# Values estimated by a neural network (not first-principles results)

We ran ML-RPBE on NdPt2In7(001) [I4/mmm, no. 139] and found that its energy of hydrogen adsorption with the revised Perdew–Burke–Ernzerhof (RPBE) functional is 0.10 eV.
When a Tl(0001)/Ta-terminated Ta2N(10−11) stack is calculated with ML-r2SCAN+rVV10 (remark: this method failed a lab check), the ideal work of separation (W_sep) is 2.44 J m-2.